Estimated by a model fitted to DFT

At the ML-predicted HSE06 level, one Ti atom in place of a host Zr atom directly beside the Ni interstitial in monoclinic ZrO2 in P21/c (remark: shallow levels aren't counted) shows a -1/-2 level below the conduction band minimum of 0.23 eV. At the ML-estimated HSE06 level, the As_Si-S_C pair in 4H-SiC (remark: shallow levels aren't counted) shows a depth of the +3/+2 level below the CBM of 1.85 eV. At the estimated HSE06 level, Nb on Ca's site next to Sr on Ca's site in CaF2 in Fm-3m (remark: shallow levels aren't counted) shows a +2/+1 level below the conduction band minimum of 5.19 eV. According to ML-estimated HSE06, a nearest-neighbor pair of substitutional P on the Hf sublattice and Ga on the Hf site in zircon-type HfSiO4 (remark: shallow levels aren't counted) has a +2/+1 transition level relative to the CBM (downward) of 7.15 eV. According to ML-HSE06, the 1NN complex of N substituting for Si with the Mn interstitial in diamond cubic Si in Fd-3m (remark: shallow levels aren't counted) has a +1/0 level below the conduction band minimum of 0.6 eV. At the estimated HSE06 level, sodium in place of one aluminum atom paired with a vacancy on the aluminum site in wurtzite AlN in P63mc (remark: shallow levels aren't counted) shows a charge transition level (0/-1) below the conduction band minimum of 3.67 eV. According to surrogate HSE06, Cl on the N sublattice directly beside a single Be interstitial in hexagonal GaN (remark: shallow levels aren't counted) has a charge transition level (+4/+2) below the conduction band minimum of 1.18 eV. At the ML-estimated HSE06 level, the first-neighbour pair formed by substitutional Si on the Sn site and one Cu atom in place of a host Sn atom in rutile SnO2 in P42/mnm (remark: shallow levels aren't counted) shows a ε(+1/0) measured down from the conduction band edge of 2.28 eV.